Surrogate-model predictions

estimated HSE06 run on zinc-blende InP, complex of the Be-on-In substitution and Mo occupying one In site at nearest-neighbour separation (remark: shallow levels aren't counted) finished: transition level above valence band (+1/0) = 0.76 eV